Estimates, from a fitted model

Columns: ML-estimated volume per atom [Å³]; ML-estimated formation enthalpy [eV/atom]; ML-estimated highest phonon frequency ω_max [THz]; ML-estimated volume modulus [GPa]
Na2Zr4Sn2SbF27 is 15.9 -3.33 21 30.3
Ba8C5In4Rh3 is 27 -0.34 22 47.2
Be5Ca is 12.4 0.00 22 77
BF4H7N4OSi2 is 9.6 -1.55 93 24.9
Sr3Si2Be4 (C2/m) is 21 -0.26 18 56
F7KRb2Si is 16.3 -3.33 21 29.8
AgAsCuS4 is 21 -0.16 13 38.7
Ag2SnTm is 21 -0.45 4.6 83